Rough figures, taken from calculations and perturbed at random.

This section concerns a silicon–lanthanum defect pair (SiHf–LaHf) in hafnium oxide (Pca2_1) (remark: the host may rearrange around La_Hf–Si_Hf(+1)), whose ε(+/0) − Ev in approximate DFT-r2SCAN is -0.23 eV.
In approximate r2SCAN+rVV10 with HSE06 band edges, the conduction band lineup (La2Si2O7 measured from BaAgSb) associated with monoclinic La2Si2O7(100) grown on hexagonal BaAgSb(0001) is about 1.18 eV.
With the approximate DFT-r2SCAN functional, the ε(2-/3-) − Ev for a vacancy of O next to a vacancy of Zr in HfZrO4 (Pc, an ordered alloy) works out to about 4.0 eV.
In the approximate DFT-r2SCAN description of Al in place of Ge or Si at the interface of Si on Si0.75Ge0.25(001) (1.66×10¹⁴ per cm²) (remark: the alloy is an ordered stand-in), the segregation energy relative to bulk silicon is -0.14 eV.
According to approximate DFT-r2SCAN, the GB segregation energy at the energetically preferred site for W in Ag at 450 K equals -0.2 eV.
The migration barrier in all three dimensions for gold interstitial migration in zinc blende indium phosphide (F-43m, charge state +1), according to approximate DFT-r2SCAN, is 0.14 eV.
Approximate DFT-r2SCAN | Ta in Cu at 500 K | Gibbs free energy of grain boundary segregation | -0.57 eV
In approximate PBE0, the ε(0/2-) − Ev associated with Si on Zr's site next to Sr on Zr's site in monoclinic ZrO2 (P21/c) (remark: the host may rearrange around Si_Zr–Sr_Zr(0)) is 2.2 eV.
Approximate DFT-HSE06 | an interstitial oxygen impurity at the film-substrate interface of GaAs on Ge(110) (1.46×10¹⁴ per cm²) | E(interstitial at interface) − E(main interface site) | about -0.04 eV
